Properties predicted by machine learning for possibly hypothetical materials (not calculations):

Calculations on SrCSi2O7 (space group C2) with ML-r²SCAN shifted to the HSE06 gap yield an optical constant n at 589 nm of 1.61. With ML-r²SCAN shifted to the HSE06 gap, we obtain for Rb2Sn(PO4)2 (space group P-3) an optical constant n at 589 nm of 1.59. Calculations on monoclinic C<sub>7</sub>H<sub>6</sub>BiNO<sub>4</sub> (space group C2/c) with ML-r²SCAN+rVV10 shifted to the HSE06 gap yield an optical constant n at 589 nm of 1.93. Calculations on cubic Si(SeO<sub>3</sub>)<sub>2</sub> (space group Pa-3) with ML-r²SCAN shifted to the HSE06 gap yield an optical constant n at 589 nm of 1.86. With ML-r²SCAN+rVV10 shifted to the HSE06 gap, we obtain for K2Na3Be2SbH6 (space group P21/m) an optical constant n at 589 nm of 2.13. Calculations on orthorhombic Ga<sub>2</sub>GeO<sub>5</sub> (space group Cmcm) with ML-r²SCAN shifted to the HSE06 gap yield an optical constant n at 589 nm of 1.89. Calculations on monoclinic GdMgPO (space group Pm) with ML-r²SCAN shifted to the HSE06 gap yield an optical constant n at 589 nm of 2.86. Calculations on tetragonal TePtBr<sub>4</sub> (space group P4<sub>1</sub>2<sub>1</sub>2) with ML-r²SCAN+rVV10 shifted to the HSE06 gap yield an optical constant n at 589 nm of 3.07. Calculations on monoclinic Cs<sub>2</sub>BaZn<sub>2</sub>Se<sub>4</sub> (space group C2/c) with ML-r²SCAN+rVV10 shifted to the HSE06 gap yield an optical constant n at 589 nm of 2.30. With ML-r²SCAN shifted to the HSE06 gap, we obtain for rhombohedral BeSi<sub>2</sub>S (space group R3m) an optical constant n at 589 nm of 3.13. With ML-r²SCAN shifted to the HSE06 gap, we obtain for cubic Na<sub>2</sub>GeH<sub>6</sub> (space group Fm-3m) an optical constant n at 589 nm of 1.88. Calculations on PbYIO6 (space group P-31c) with ML-r²SCAN shifted to the HSE06 gap yield an optical constant n at 589 nm of 2.07. Calculations on cubic Cu<sub>3</sub>VS<sub>4</sub> (space group P-43m) with ML-r²SCAN shifted to the HSE06 gap yield an optical constant n at 589 nm of 3.07. Calculations on orthorhombic Ir<sub>2</sub>BrClO<sub>2</sub> (space group Amm2) with ML-r²SCAN+rVV10 shifted to the HSE06 gap yield an optical constant n at 589 nm of 2.93. With ML-r²SCAN+U shifted to the HSE06 gap, we obtain for monoclinic TcSnMo<sub>2</sub>O<sub>9</sub> (space group C2/m) an optical constant n at 589 nm of 2.51. Calculations on monoclinic Si<sub>12</sub>H<sub>7</sub>N<sub>3</sub>ClF (space group Pm) with ML-r²SCAN+rVV10 shifted to the HSE06 gap yield an optical constant n at 589 nm of 2.61. With ML-r²SCAN+rVV10 shifted to the HSE06 gap, we obtain for C14H16N6NiO4La2 (space group P-1) an optical constant n at 589 nm of 1.82. Calculations on triclinic C<sub>14</sub>H<sub>18</sub>P<sub>4</sub>O<sub>2</sub> (space group P-1) with ML-r²SCAN+rVV10 shifted to the HSE06 gap yield an optical constant n at 589 nm of 1.88. With ML-r²SCAN shifted to the HSE06 gap, we obtain for rhombohedral K<sub>3</sub>Na<sub>3</sub>ScSn<sub>6</sub>F<sub>21</sub> (space group R3) an optical constant n at 589 nm of 1.68. With ML-r²SCAN shifted to the HSE06 gap, we obtain for NbVIr2Sn2 (space group Pm) an optical constant n at 589 nm of 6.19. With ML-r²SCAN+rVV10 shifted to the HSE06 gap, we obtain for cubic Cs<sub>2</sub>PbCl<sub>6</sub> (space group Fm-3m) an optical constant n at 589 nm of 1.93. With ML-r²SCAN+rVV10 shifted to the HSE06 gap, we obtain for orthorhombic Mg<sub>4</sub>P<sub>3</sub> (space group Pbam) an optical constant n at 589 nm of 3.30. With ML-r²SCAN shifted to the HSE06 gap, we obtain for monoclinic Rb<sub>3</sub>SrCeBi<sub>2</sub>Se<sub>7</sub> (space group Cm) an optical constant n at 589 nm of 2.45. Calculations on orthorhombic Sc<sub>2</sub>HfS<sub>5</sub> (space group Cmcm) with ML-r²SCAN shifted to the HSE06 gap yield an optical constant n at 589 nm of 2.77.